Calculated results with some random noise added

Compound; Space group; Case; Theory; Remark; Result
4H-SiC; P63mc; complex of the C vacancy and a missing C atom; approximate HSE06; -; (+1/0) level measured from the valence band maximum 1.68 eV
germanium; -; B on Ge's site next to N on Ge's site; approximate HSE06; -; E(-3/-4) − E_VBM 0.89 eV
α-quartz SiO2; P3221; C on Si's site next to interstitial O; approximate HSE06; -; transition level above valence band (+1/0) 1.95 eV
alpha-Al2O3; R-3c; Cl atom occupying an O site paired with a Hf_Al substitution; approximate HSE06; "Cl_O–Hf_Al(0) has rearranged away from the named sites; the host may rearrange around Cl_O–Hf_Al(0)"; location of ε(+1/0) above the valence band edge 6.61 eV
fluorite CaF2; -; single La atom replacing Ca adjacent to La occupying one Ca site; approximate HSE06; the host may rearrange around La_Ca–La_Ca(-1); transition level above valence band (0/-1) 8.56 eV
monoclinic HfO2; -; C_O substitution paired with Ti at a Hf site; approximate HSE06; some electrons of C_O–Ti_Hf(-3) may be the host's own; location of ε(-2/-3) above the valence band edge 5.19 eV
monoclinic Ga2O3; -; Ge on the Ga sublattice directly beside the S_O substitutional defect; approximate HSE06; "Ge_Ga–S_O(+5) may not be converged; the host may rearrange around Ge_Ga–S_O(+5)"; +5/+3 charge-state transition energy above the VBM 0.33 eV
wurtzite GaN; -; substitutional C on the Ga site next to a single Mn atom replacing Ga; approximate HSE06; -; ε(+2/+1) above the valence band maximum 0.24 eV